Machine-learning estimates for materials that may not exist (not simulated directly)

Within ML-HSEsol, CdGeFP (P1) is found to have an estimated band gap of 0.80 eV.

Within ML-DFT-HSE06, LiPb$_{2}$O$_{5}$ (Pnma) is found to have an estimated band gap of 0.92 eV.

Within ML-DFT-HSE06, Zr$_{4}$Sc$_{8}$CrBr$_{12}$N$_{2}$Cl$_{6}$ (P1) is found to have an estimated band gap of 0.86 eV.

Within ML-G0W0 with spin-orbit coupling, InGa$_{7}$Se$_{20}$ (Cm) is found to have an estimated band gap of 1.91 eV.

NaH$_{8}$NSe$_{3}$ (Pm-3m) was studied in ML-DFT-HSE06, where its estimated band gap equals 2.61 eV.

Within ML-DFT-HSE06, BSi23C23N (P3m1) is found to have an estimated band gap of 2.42 eV.

Na3Al2Ag3W3Br18Cl6 (P-1) was studied in ML-DFT-HSE06, where its estimated band gap equals 1.22 eV.

CrSnSe2 (P1) was studied in ML-DFT-HSE06, where its estimated band gap equals 0.06 eV.

Within ML-DFT-HSE06, Sr$_{2}$SnSe$_{2}$S$_{2}$ (P2$_{1}$/m) is found to have an estimated band gap of 2.25 eV.

Ca3BV3O12 (P1) was studied in ML-PBE0, where its estimated band gap equals 5.47 eV.

Within ML-DFT-HSE06, SrCa7As24 (C2/m) is found to have an estimated band gap of 0.10 eV.

Within ML-HSE06+D3, TlIn$_{3}$O$_{3}$(OH)$_{5}$Br (Cm) is found to have an estimated band gap of 2.84 eV.

K$_{2}$NaLiTe$_{2}$ (Ibam) was studied in ML-DFT-HSE06, where its estimated band gap equals 3.16 eV.

Zn$_{2}$Cd$_{2}$TeSe$_{2}$O (P-1) was studied in ML-DD-r2SCANH with spin-orbit coupling, where its estimated band gap equals 1.50 eV.

Within ML-DFT-HSE06, RbAgGa2I4 (P2/m) is found to have an estimated band gap of 2.53 eV.

Within ML-DFT-HSE06, Rb$_{2}$Y$_{2}$PuS$_{6}$ (C2/m) is found to have an estimated band gap of 2.10 eV.